Learned estimates of DFT results for known or invented materials.

monoclinic Ag<sub>2</sub>Ga<sub>3</sub>Au<sub>3</sub> (C2/m) by ML-r²SCAN -> mean imaginary dielectric constant ε₂ due to interband transitions at wavelengths of 800 to 2500 nm 56.0